Machine-learning estimates, not calculations

| crystal | functional | remark | work of separation [J/m²] |
|---|---|---|---|
| Pm-3m HoRh(110) on Fd-3m Mg2GeO4(110) | ML-r2SCAN+rVV10 | this method failed a lab check: work of separation | 2.78 |
| film of cubic HfW₂ (110) on rutile RuO₂ (100) | ML-r2SCAN+rVV10 | - | 6.23 |